Output of a DFT surrogate for known or invented materials (not first-principles results)

With ML-r2SCAN, we obtain for YIr2Ta in No. 225 a longitudinal acoustic velocity of 3.93 km/s.
With ML-r2SCAN, we obtain for Ra2VSe3F2 in No. 62 a longitudinal acoustic velocity of 3.17 km/s.